Surrogate-model predictions

| formula | symmetry | case | method | remark | result |
|---|---|---|---|---|---|
| AlN | - | Ag atom occupying an Al lattice site adjacent to a Sc atom occupying an Al lattice site | ML-HSE06 hybrid DFT | shallow levels aren't counted | charge-state transition level (-/0) referenced to the VBM 1.22 eV |
| monoclinic ZrO2 | P21/c | Ti on Zr's site next to interstitial Co | ML-predicted HSE06 hybrid DFT | shallow levels aren't counted | charge-state transition level (3+/4+) referenced to the VBM 0.03 eV |
| monoclinic HfO2 | - | interstitial C adjacent to interstitial Cu | ML-predicted HSE06 hybrid DFT | shallow levels aren't counted | charge-state transition level (2-/-) referenced to the VBM 5.08 eV |
| diamond (C) | - | Sn substitutional adjacent to interstitial Ni | ML-estimated HSE06 hybrid DFT | - | pairing energy for Sn_C^{0} + Ni_i^{+} -> (Sn_C-Ni_i)^{+} (positive = bound) 0.38 eV |
| 3C-SiC | - | P atom occupying a Si lattice site adjacent to a vacant C site | ML-estimated HSE06 hybrid DFT | - | pairing energy for P_Si^{+} + Va_C^{+} -> (P_Si-Va_C)^{2+} (positive = bound) 0.28 eV |
| cubic Y2O3 | Ia-3 | C atom occupying an O lattice site adjacent to a Sn atom occupying an Y lattice site | surrogate HSE06 hybrid DFT | shallow levels aren't counted | charge-state transition level (+/3+) under the CBM 2.74 eV |
| ZnGaInO4 | P2/m | Na atom occupying an In lattice site adjacent to a Zr atom occupying a Ga lattice site, ordered alloy structure | surrogate HSE06 hybrid DFT | - | pairing energy for Fermi level in the middle of the gap (positive = bound) 0.78 eV |
| corundum Al2O3 | - | diffusion of O-site Br via O vacancies, q=+3 | ML-predicted HSE06 hybrid DFT | - | migration barrier 2.52 eV |
| diamond cubic Si | Fd-3m | Pd on Si's site next to Zn on Si's site | ML-estimated HSE06 hybrid DFT | - | pairing energy for Pd_Si^{+} + Zn_Si^{-} -> (Pd_Si-Zn_Si)^{0} (positive = bound) 1.93 eV |
| CuAu-I ordered GaInAs2 | P-4m2 | Mg atom occupying a Ga lattice site adjacent to a vacant Ga site, ordered alloy structure | ML-estimated HSE06 hybrid DFT | shallow levels aren't counted | charge-state transition level (-/0) referenced to the VBM 0.07 eV |
| ZrHfO4 | Pc | Ca atom occupying a Hf lattice site adjacent to interstitial Be, ordered alloy structure | ML-predicted HSE06 hybrid DFT | - | pairing energy for Fermi level in the middle of the gap (positive = bound) 1.08 eV |
| CdTe | - | diffusion of interstitial vanadium, q=0 | surrogate HSE06 hybrid DFT | - | migration barrier 0.8 eV |
| beta-Ga2O3 | C2/m | C on O's site next to interstitial vanadium (V, which isn't a vacancy) | ML-estimated HSE06 hybrid DFT | - | pairing energy for C_O^{-} + vanadium_i^{+} -> (C_O-vanadium_i)^{0} (positive = bound) 1.91 eV |
| sinoite (Si2N2O) | - | La atom occupying a Si lattice site adjacent to a Ta atom occupying a Si lattice site | ML-predicted HSE06 hybrid DFT | shallow levels aren't counted | charge-state transition level (-/0) referenced to the VBM 4.93 eV |
| low quartz (SiO2) | - | F atom occupying an O lattice site adjacent to a Sr atom occupying a Si lattice site | ML-HSE06 hybrid DFT | shallow levels aren't counted | charge-state transition level (-/0) referenced to the VBM 2.23 eV |
| cubic Sc2O3 | Ia-3 | Na atom occupying a Sc lattice site adjacent to a Si atom occupying an O lattice site | ML-estimated HSE06 hybrid DFT | - | pairing energy for Na_Sc^{2-} + Si_O^{6+} -> (Na_Sc-Si_O)^{4+} (positive = bound) 3.96 eV |